Estimates, from a fitted model

ML-estimated electron affinity [eV]
Cu₂GePbSe₄, 4.15
In₂S₂.₉Se₀.₁, 4.96
NaPb₃Cl₁₃, 4.74
SnSe₀.₀₈S₀.₉₂, 3.89
K₅Mg₄Sn₅H₄Se₁₇N (space group I4̄m2), 3.51
Cs₃P₀.₁Sb₀.₉, 0.55
Zn₀.₉₉Sn₁.₀₁N₂ (space group P6₃mc), 4.59
HgBr₀.₁₅Cl₀.₈₅, 3.67
CH₆NGeCl₃, 2.88
TeH8Br2N4Cl2O2, 3.35
SnH₅MgBr₃Ta₂, 3.30
Cs₂AgBiI₄.₃Br₁.₇ (space group Fm3̄m), 3.63
LaCd₃Sb₃, 3.73